{"formula": "amorphous Co42B37Si21", "xc": "ML-DFT (r2SCAN)", "remark": "a learned potential made the glass", "mass density [g/cc]": 6.41}
{"formula": "a-Zr₀.₄₄Hf₀.₃₃Y₀.₂₃O₁.₈₉", "xc": "ML-r²SCAN+rVV10", "remark": "a learned potential made the glass", "mass density [g/cc]": 6.77}
{"formula": "amorphous Ni₀.₃₆Zr₀.₃₅Al₀.₂₉ alloy", "xc": "ML-DFT (r2SCAN)", "remark": "a learned potential made the glass", "mass density [g/cc]": 6.28}
{"formula": "amorphous Fe₀.₄₃W₀.₂₅Ti₀.₁₇Nb₀.₁₅ alloy", "xc": "ML-DFT (r2SCAN)", "remark": "a learned potential made the glass", "mass density [g/cc]": 10.47}
{"formula": "a-Te₀.₆Se₀.₃Si₀.₀₆Ge₀.₀₄", "xc": "ML-r²SCAN+rVV10", "remark": "a learned potential made the glass", "mass density [g/cc]": 5.07}
{"formula": "amorphous As41Zn33W14Sn12 oxide", "xc": "ML-r²SCAN+rVV10", "remark": "a learned potential made the glass", "mass density [g/cc]": 5.32}
{"formula": "a-As₀.₄₄Se₀.₃₄Ge₀.₁₁Te₀.₁₁", "xc": "ML-r²SCAN+rVV10", "remark": "a learned potential made the glass", "mass density [g/cc]": 4.64}
{"formula": "a-Al₀.₆₈Y₀.₂₁Si₀.₁₁O₁.₅₅", "xc": "ML-r²SCAN+rVV10", "remark": "a learned potential made the glass", "mass density [g/cc]": 3.55}
{"formula": "a-Ga₀.₅₆Se₀.₃₉Sb₀.₀₅", "xc": "ML-r²SCAN+rVV10", "remark": "a learned potential made the glass", "mass density [g/cc]": 5.10}
{"formula": "a-B₀.₄₁Si₀.₃₁Y₀.₂₈O₁.₆₆", "xc": "ML-r²SCAN+rVV10", "remark": "a learned potential made the glass", "mass density [g/cc]": 3.20}
{"formula": "amorphous Co₀.₅Fe₀.₃₂B₀.₁₁Ta₀.₀₇ alloy", "xc": "ML-DFT (r2SCAN)", "remark": "a learned potential made the glass", "mass density [g/cc]": 9.16}
{"formula": "a-S₀.₄₂Sb₀.₃₇Se₀.₂₁", "xc": "ML-r²SCAN+rVV10", "remark": "a learned potential made the glass", "mass density [g/cc]": 4.41}